# Machine-learning estimates (not first-principles results)

Q: What does ML-hybrid DFT (HSE06) give for Sr$_{2}$MnGaO$_{5}$(010) (space group Ima2) (from the bulk band edges)?
A: The VBM depth below vacuum is 6.16 eV.